compound & theory & remark & interfacial work of separation [J m⁻²] \\
\hline
fluorite-type CaF$_2$(110)/AgMg(110) interface & ML-r2SCAN+rVV10 & this method failed a lab check & 0.66 \\
N-terminated antiperovskite-type Ti$_3$AlN(001)/Au(001) interface & ML-r2SCAN+rVV10 & this method failed a lab check & 2.83 \\
pseudobrookite-type Ta$_3$N$_5$(110)/Bi(0001) interface & ML-r2SCAN+rVV10 & this method failed a lab check & 0.49 \\
orthorhombic perovskite-type LaGaO$_3$(010)/Bi(0001) interface & ML-r2SCAN+rVV10 & this method failed a lab check & 1.10 \\
rock salt-type LiCl(110)/Ti(0001) interface & ML-r2SCAN+rVV10 & this method failed a lab check & 0.97 \\
Ca(111) on La2O3(0001) (A-type sesquioxide structure) & ML-r2SCAN+rVV10 & this method failed a lab check & 0.86 \\
paratellurite-type TeO$_2$(101)/Mg(0001) interface & ML-r2SCAN+rVV10 & this method failed a lab check & 3.25 \\
Sc(0001) on S-ended Ti2SC(0001) (211 MAX structure) & ML-r2SCAN+rVV10 & this method failed a lab check & 3.73 \\